SrS$_2$O$_6$ (R3) by ML-r2SCAN meta-GGA → effective mass of electrons 1.17 m_e
CsMgNbO$_4$·6H$_2$O (P6$_3$mc) by ML-r2SCAN+rVV10 → effective mass of electrons 7.8 m_e